These calculated values have been blurred a little, so none is exact

| Formula | Case | Method | E_bind for neutral pair from neutral constituents (positive = bound) [eV] |
|---|---|---|---|
| wurtzite gallium(III) nitride | Li_i–Mg_Ga complex | approximate hybrid DFT (HSE06) | 3.27 |